Estimates, from a fitted model

For each compound: ML-estimated energy gap [eV]; ML-estimated Young modulus [GPa]; ML-estimated high-frequency dielectric constant; ML-estimated volume modulus [GPa]
FeNb0.4Ta0.6O4 (P2/c) 1.97, 220, 5.8, 209
Ge0.07Pb0.93Se 0.23, 66, 22.8, 51
KNbCuO4 2.27, 100, 4.20, 73
Ge0.969Ga0.026Mo0.005S0.2O1.8 4.13, 74, 3.10, 55
CsAgHgS2 2.52, 28, 5.1, 23.2
Zn3GeCl2 2.37, 40, 5.4, 33.2
Ir0.2W0.8O2Cl2 1.76, 36, 4.51, 25.4
K2Rb3ZrCl9 5.17, 21, 2.51, 14.6
Gd4V(TeO)4 0.32, 70, 8.7, 57
CsO6ScW2 1.10, 180, 5.2, 130
Ca1.07Al1.24Ga0.7O4 6.02, 100, 2.74, 97
Dy3AgGeS7 2.51, 90, 6.5, 72
SrPd(ClO3)4 (P1) 2.66, 26, 2.86, 19.6
Mn2PtO4 2.08, 140, 5.7, 163
Mo0.05Pd0.95Se2 0.69, 50, 14.2, 39.3
SnCl0.3Br1.7 (Pnma) 3.29, 21, 5.5, 21.0
Ba2Mn2Sb2S 0.53, 58, 9.9, 40.2
CsCu(PSe4)2 1.61, 21, 6.0, 16.3
Sm0.15Eu0.85BiSe2O9 (Pnma) 3.18, 73, 3.56, 63
Ca0.9N2Sr0.1Zr (P4/nmm) 1.94, 270, 8.2, 157
Cs2Ag3Bi3S7 1.29, 38, 8.3, 32.7
Eu3Se3O10 2.88, 100, 3.98, 78
KInBP2H0.94Na0.06O9 5.29, 80, 2.55, 54
Be4I3N2 3.80, 63, 4.47, 37.0
Al0.04In0.96P 1.46, 90, 9.3, 70
Cs2PtBr0.8Cl5.2 2.08, 18, 3.19, 12.3
Zn0.95Pd0.05Se (F-43m) 2.28, 70, 6.2, 62
Zn5(Ga2Se5)2 2.37, 60, 6.6, 47.6
BiI0.15Br0.85 0.27, 20, 9.0, 20.0
Zr2S0.3O0.7N2 3.13, 240, 7.2, 192
Ba2EuTaO6 3.83, 170, 4.30, 132
Cs0.99Rb0.01DyZnS3 (Cmcm) 3.29, 49, 4.62, 31.6